{"compound": "sodium thioantimonite", "space_group": "P2_13", "method": "ML-r²SCAN shifted to the HSE06 gap", "direct absorption coefficient at 589 nm [per μm]": 0.0}
{"compound": "Fe5Y4Rb6C20N20", "space_group": "P-1", "method": "ML-r2SCAN", "mean phonon frequency [1/cm]": 502}
{"compound": "MgSc4SiN2", "space_group": "P-6m2", "method": "ML-r2SCAN", "small-sphere absorption in water over the 400–700 nm range [μm²/μm³]": 24.2}
{"compound": "non-crystalline Zr24.5Hf6.6Mg3.4O65.5", "method": "ML-r²SCAN+rVV10", "remark": "a learned potential made the glass", "average coordination number of the cations": 6.36}
{"compound": "Ag5SbSe4", "space_group": "Cmc21", "method": "ML-r²SCAN+rVV10 and r²SCAN", "maximum longitudinal piezoelectric coefficient e33* [C/m2]": 0.48}
{"compound": "Co6BaO11", "space_group": "P6_3/mmc", "method": "ML-r²SCAN+U", "Debye temperature from the mean phonon frequency [K]": 800}
{"compound": "YHfCa2P4", "space_group": "P2/m", "method": "ML-r2SCAN", "reflectance at 633 nm [%]": 37.4}
{"compound": "Se2TcO8", "space_group": "C2/m", "method": "ML-r²SCAN+U", "calculated density [g/cc]": 4.02}
{"compound": "Pb2As3O6F", "space_group": "Pnma", "method": "ML-HSE06", "predicted spin-orbit-corrected direct band-gap energy [eV]": 4.35}
{"compound": "InAg2AsS4", "space_group": "P1", "method": "ML-r²SCAN+rVV10", "vibrational free energy F_vib at T = 1000 K [meV per atom]": -436}
{"compound": "VBiSe3", "space_group": "Pnma", "method": "ML-r2SCAN", "c-axis hole effective mass [m₀]": 2.34}
{"compound": "Si5O25As6", "space_group": "R-3", "method": "ML-r2SCAN", "conduction-band Fröhlich electron–phonon coupling constant": 2.01}
{"compound": "Ba2LaFe2S7", "space_group": "I4/mmm", "method": "ML-r2SCAN", "θCW [K]": -55}
{"compound": "Sr2BO2(OH)", "space_group": "Pnma", "system": "at 300 K", "method": "ML-r2SCAN", "c-axis lattice thermal conductivity [W/mK]": 2.41}
{"compound": "ScAlAg2S4", "space_group": "I-4", "method": "ML-HSE06", "electronic polarizability [Å³ per formula unit]": 24.9}
{"compound": "CoBiF6", "space_group": "P3221", "method": "ML-r2SCAN", "c-axis hole effective mass [m₀]": 1.28}